Machine-learning estimates, not calculations

Task: estimate the ML-HSE06 result for the nearest-neighbour pair of one Co atom in an interstitial position and the Co interstitial in diamond cubic Si (Fd-3m) (remark: shallow levels aren't counted).
Answer: ε(+1/0) referenced to the valence band edge 0.77 eV

Q: What does estimated HSE06 give for Cl occupying one N site next to O on the N sublattice in orthorhombic Si2N2O (remark: shallow levels aren't counted)?
A: The energy of the +1/-1 transition above the valence band top is 4.37 eV.

Q: What does estimated HSE06 give for Be on In's site next to Mg on In's site in bixbyite In2O3 (remark: shallow levels aren't counted)?
A: The -1/-2 level relative to the VBM is 1.68 eV.

Task: estimate the ML-HSE06 result for a complex of a C_La substitution and a vacant O site in hexagonal La2O3 (P-3m1) (remark: shallow levels aren't counted).
Answer: -4/-5 thermodynamic level (from VBM) 4.87 eV

Q: What does ML-predicted HSE06 give for the P_Al-Si_Al complex in theta-Al2O3 (remark: shallow levels aren't counted)?
A: The thermodynamic +1/-1 level above the valence band is 5.28 eV.

Task: estimate the ML-estimated HSE06 result for Cl replacing a C atom paired with Lu at a Si site in 4H-SiC (P63mc) (remark: shallow levels aren't counted).
Answer: thermodynamic charge transition level (+2/+1) from the valence band 2.32 eV

Task: estimate the ML-HSE06 result for the Ta_Ti-H_i complex in rutile TiO2 (P42/mnm) (remark: shallow levels aren't counted).
Answer: position of the +2/0 level above the VBM 3.11 eV

Q: What does surrogate HSE06 give for the 1NN complex of the Cu interstitial with Na at a site normally held by Mg in periclase (MgO) (remark: shallow levels aren't counted)?
A: The (+2/+1) level measured from the valence band maximum is 0.79 eV.

Task: estimate the ML-estimated HSE06 result for Na on Ga's site next to Si on Ga's site in beta-Ga2O3 (C2/m) (remark: shallow levels aren't counted).
Answer: transition level above valence band (0/-1) 1.11 eV

Q: What does surrogate HSE06 give for a complex of Ti substituting for Ge and a Zr atom occupying a Ge site in α-quartz GeO2 (remark: shallow levels aren't counted)?
A: The thermodynamic +1/0 level above the valence band is 0.6 eV.

Task: estimate the ML-predicted HSE06 result for Cl on O's site next to S on O's site in monoclinic ZrO2 (remark: shallow levels aren't counted).
Answer: transition level for +1/0 relative to the VBM 4.82 eV

Q: What does ML-estimated HSE06 give for titanium substituting for lanthanum next to zirconium on the aluminum site in rhombohedral LaAlO3 (remark: shallow levels aren't counted)?
A: The transition level above valence band (+2/+1) is 3.05 eV.

Task: estimate the surrogate HSE06 result for the Mg_In-Mn_In pair in CuAu-type InGaAs2 (an ordered alloy) (remark: shallow levels aren't counted).
Answer: location of ε(-1/-2) above the valence band edge 0.46 eV

Task: estimate the ML-HSE06 result for the nearest-neighbour pair of the In_Mo substitutional defect and the S-on-Mo substitution in bulk 2H-MoS2 (remark: shallow levels aren't counted).
Answer: thermodynamic -1/-2 level above the valence band 0.4 eV

Task: estimate the surrogate HSE06 result for one P atom in place of a host O atom with a vacancy on the Sc sublattice as its nearest neighbour in bixbyite Sc2O3 (remark: shallow levels aren't counted).
Answer: transition level above valence band (+6/+4) 1.03 eV

Task: estimate the ML-estimated HSE06 result for the Al_Ge-B_Si complex in SiGe, ordered as zinc blende (the real alloy is random) (remark: shallow levels aren't counted).
Answer: E(0/-2) − E_VBM 0.17 eV

Task: estimate the ML-HSE06 result for C on Al's site next to C on N's site in wurtzite AlN (remark: shallow levels aren't counted).
Answer: E(+4/+1) − E_VBM 0.79 eV

Q: What does surrogate HSE06 give for Hf on Ga's site next to interstitial Ga in zinc-blende GaAs (remark: shallow levels aren't counted)?
A: The energy of the +4/+2 transition above the valence band top is 0.05 eV.

Task: estimate the ML-HSE06 result for the Cl-on-N substitution as a nearest neighbour of one O atom in place of a host N atom in bulk hexagonal BN (remark: shallow levels aren't counted).
Answer: thermodynamic +3/+2 level above the valence band 2.38 eV

Task: estimate the estimated HSE06 result for the nearest-neighbour pair of the Cd-on-Be substitution and substitutional C on the Be site in wurtzite BeO (remark: shallow levels aren't counted).
Answer: -2/-4 thermodynamic level (from VBM) 8.26 eV

Q: What does surrogate HSE06 give for the Re_Zr-Na_i complex in Hf0.5Zr0.5O2 in hafnia's polar orthorhombic form, with Hf and Zr in alternate (001) planes (remark: shallow levels aren't counted)?
A: The transition level above valence band (+4/+3) is 2.42 eV.

Task: estimate the ML-HSE06 result for a complex of As in place of one Ge atom and an extra, interstitial Mn atom in germanium (remark: shallow levels aren't counted).
Answer: +1/0 level, VBM-referenced 0.59 eV

Task: estimate the ML-HSE06 result for the 1NN complex of Si occupying one Zn site with C on the Zn sublattice in zinc-blende ZnS (F-43m) (remark: shallow levels aren't counted).
Answer: (0/-2) level measured from the valence band maximum 3.02 eV

Q: What does ML-HSE06 give for interstitial H directly beside the Mn_i defect in cuprite Cu2O (remark: shallow levels aren't counted)?
A: The transition level above valence band (+1/0) is 1.47 eV.